Formula  Symmetry  System  Theory  Remark  Result
orthorhombic KNa<sub>2</sub>Li<sub>6</sub>B<sub>3</sub>N<sub>6</sub>  Pmm2, No. 25  300 K  ML-DFT (r2SCAN)  -  lattice thermal conductivity κ<sub>L</sub> for 100 nm grains 2.09 W m⁻¹ K⁻¹
tetragonal Ca<sub>2</sub>NiGa<sub>3</sub>Ge<sub>4</sub>  P-4m2, No. 115  -  ML-DFT (r2SCAN)  -  light transmittance τ<sub>v</sub> of a 10 nm layer 20.7 %
Sr2PdSnO6  R3  -  ML-r2SCAN shifted to the HSE06 gap  -  α at 589 nm (direct transitions only) 0.0 per μm
cubic CdAl<sub>2</sub>O<sub>4</sub>  Fd-3m, No. 227  -  ML-DFT (r2SCAN)  -  phonon free energy at 50 K 79.3 meV/atom
glassy GeSbTeSe (atomic ratio Ge:Sb:Te:Se = 48:13:25:14)  -  -  ML-r2SCAN+rVV10  a learned potential made the glass  mean coordination number 3.1
orthorhombic BaTa<sub>5</sub>Ni<sub>3</sub>  Pbcm, No. 57  -  ML-DFT (r2SCAN)  -  interband ε<sub>2</sub> at 5 eV 9.1
trigonal Cs<sub>2</sub>Sc<sub>2</sub>ZnAgF<sub>11</sub>  P3, No. 143  -  ML-DFT (r2SCAN)  -  magnetic moment per atom 0.000 μ_B/atom
LuVO4  I-4  (100) surface  ML-DFT (r2SCAN)  -  predicted electronic band gap of the surface 3.00 eV
tetragonal ordered Ta<sub>0.25</sub>Nb<sub>0.75</sub>Ru  P4/mmm, No. 123  -  ML-r2SCAN+D4  -  magnetic moment per atom 0.009 μ_B/atom
cubic Os<sub>2</sub>CoSi  Fm-3m, No. 225  -  ML-DFT (r2SCAN)  -  largest atomic magnetic moment 1.78 μB
monoclinic KBC<sub>3</sub>F<sub>5</sub>  P2<sub>1</sub>/c, No. 14  -  ML-DFT (r2SCAN)  -  spacing of the two lowest CBs 0.01 eV
tetragonal NiMgO<sub>2</sub>  I4<sub>1</sub>/amd, No. 141  -  ML-DFT (r2SCAN)  -  electron effective mass m<sub>n</sub>* (density of states) 5.9 mₑ